Estimates, from a fitted model

K2Ho3AgSe6 displays an ML-estimated bandgap of 3.03 electronvolts.
The room-temperature ML-estimated bulk modulus B for CdCe2S4 is approximately 89 GPa.
The ML-estimated shear modulus of Fe1.86Rh0.14P has a value of 72 gigapascals.
Sb2BrO has a room-temperature ML-estimated Debye characteristic temperature of 230 K.